Rough figures, taken from calculations and perturbed at random

compound & symmetry & case & method & Eb ((C_O-V_O)^{-2} formed from C_O^{-2} + V_O^{0}, > 0 is attractive) [eV] \\
\hline
monoclinic hafnium dioxide & P21/c & C_O–V_O complex & approximate HSE06 & -0.29 \\